Surrogate-model predictions

Sc(0001) on SrVO3(110) (cubic perovskite structure) / surrogate r2SCAN+rVV10 (remark: this method has passed no lab check, and failed one on pairs that react) / separation work 3.38 J/m2
Pm-3m TiRu(111) on R-3 MgTiO3(0001) / surrogate r2SCAN+rVV10 (remark: this method failed a lab check: work of separation) / ideal work of separation (W_sep) 1.79 J/m2
Pd3S(111) covered by cubic TaN(100) / surrogate r2SCAN+rVV10 / ideal work of separation (W_sep) 2.53 J/m2
LaBi(100) covered by Ag(111) / surrogate r2SCAN+rVV10 / ideal work of separation (W_sep) 1.26 J/m2
Al4CO4(110) covered by Cu(100) / surrogate r2SCAN+rVV10 (remark: this method failed a lab check: work of separation) / ideal work of separation (W_sep) 0.77 J/m2
zinc-blende BN(100) covered by GeSe(001) / surrogate r2SCAN+rVV10 / ideal work of separation (W_sep) 1.52 J/m2
Cmc21 Rb2S3(010) on P4/nmm WO3(001) / surrogate r2SCAN+rVV10 / ideal work of separation (W_sep) 0.6 J/m2
Tl(0001)/Mo-terminated Mo3Si(001) stack / surrogate r2SCAN+rVV10 (remark: this method has passed no lab check, and failed one on pairs that react) / separation work 1.87 J/m2
In(101)/MgWO4(010) stack / surrogate r2SCAN+rVV10 (remark: this method failed a lab check: a work of adhesion's change between two substrates) / separation work 0.38 J/m2
AlF3(0001) covered by Ta(110) / surrogate r2SCAN+rVV10 (remark: this method failed a lab check: work of separation) / ideal work of separation (W_sep) 1.22 J/m2
Nb2C(100) covered by HoRh(100) / surrogate r2SCAN+rVV10 / ideal work of separation (W_sep) 4.37 J/m2
P-62m Yb3Si5(10-11) on R-3m SmSI(0001) / surrogate r2SCAN+rVV10 (remark: this method failed a lab check: work of separation) / ideal work of separation (W_sep) 0.67 J/m2